Estimates, from a fitted model

For each compound: ML-estimated lattice part of the thermal conductivity [W/mK]; ML-estimated thermal conductivity [W/(m K)]; ML-estimated Debye temperature [K]; ML-estimated volume per atom [Å³]
SnNiCr is 4.10, 6.1, 310, 16.28
InTb4S8 (F-43m) is 1.76, 1.2, 281, 22.4
Pt₄Li₅Na₂ is 3.89, 75, 258, 15.43
Nd₀.₈₅Fe₃RuSb₁₂ (#204) is 1.22, 1.4, 290, 22.7
YbAsP2 is 4.08, 3.5, 271, 19.48
SrB₂Ir₃ is 14.5, 22, 375, 13.79
SnHgNi₂Te₄ is 1.04, 1.4, 166, 25.1
AgAl₅Se₂S₆ is 2.86, 1.5, 293, 22.3
Cu₀.₀₆Ag₀.₉₄PdTe₂ is 0.76, 10, 183, 23.1
Mn2TiO6 is 15.7, 8, 703, 9.81
RuBiDy is 3.42, 5.9, 213, 22.5
Ca0.882Ba0.098Fe4Sb12.08 is 1.63, 1.8, 293, 22.5
AgLaSb is 1.86, 1.5, 234, 26.8
Bi₂Zn₂Ca is 1.91, 2.1, 186, 27.2
NiBaP is 4.05, 11, 267, 22.3
Cu0.995Rh0.005As2 is 2.34, 12, 294, 18.37